Estimates, from a fitted model

Columns: ML-estimated dielectric constant; ML-estimated volume per atom [Å³ per atom]
Cd2RbP3O10: 7.6 13.9
Ba2HoNbCe0.0167La0.0013O6.036: 39.8 15.0
Be0.3Mg0.7O: 9.5 8.8
Sn0.79Ti0.21PbO3: 140 13.7
HoPrO3: 23.8 14.7
WP3OS2Br7: 6.8 28
Co0.97Pb0.03Cl2: 5.4 21
MgCa2Ge2O7: 12.8 13.6
Ba1.6Ca0.4CoZr2O7: 24.8 13.7
Y2SiTe5: 16.1 30
HfMgTa2O8: 22.0 11.5
P-4m2 Nb8Li4P4GeO34: 17.8 12.3
P3221 S0.9O0.1: 5.7 24
Rb2Ca4Cr2GeO9: 11.1 14.5
SnGaNaO4: 9.7 12.2
RhFeO3: 18.1 10.2